Crystal  Space group  System  Theory  Remark  Defect formation energy of the -1 charge state for EF at the valence band edge [eV]
Cu2PO3F  No. 15  H substituting for O (H_O), under the most favorable growth conditions for the defect  ML-r2SCAN with HSE06 band edges  further charges may be stable  3.7
Ag3Sn2Al3P6  No. 217  C substituting for P (C_P), under the most favorable growth conditions for the defect  ML-r2SCAN with HSE06 band edges  further charges may be stable  2.3
Cu2B2SeS3  C2  Ni on Cu's site, in the growth that favours it most  ML-r2SCAN with HSE06 band edges  further charges may be stable  2.7
Al2GeTe  I-42d  B on Ge's site, in the growth that favours it most  ML-r2SCAN with HSE06 band edges  further charges may be stable  1.6
Cu6Zn3Sn3Po4S8  No. 8  H in an interstitial position (H_i), under the most favorable growth conditions for the defect  ML-r2SCAN with HSE06 band edges  further charges may be stable  2.2
ScMo2O6N  No. 205  S substituting for N (S_N), under the most favorable growth conditions for the defect  ML-r2SCAN with HSE06 band edges  further charges may be stable  6.0
In3AsSe6  No. 2  C substituting for As (C_As), under the most favorable growth conditions for the defect  ML-r2SCAN+rVV10 with HSE06 band edges  further charges may be stable  3.4
BaMg(CO3)2  P21/m  Tb on Mg's site, in the growth that favours it most  ML-r2SCAN with HSE06 band edges  further charges may be stable  7.4